Surrogate-model predictions

At the ML-predicted r2SCAN level, Mo migration by the interstitial mechanism in ZnS (F-43m) (zinc-blende, charge +1) shows a migration barrier of 0.97 eV.

At the surrogate HSE06 level, Ta substituting for Cu immediately neighbouring an extra H atom between lattice sites in Cu2O (Pn-3m) shows a binding energy of the pair in charge state +1 of 1.36 eV.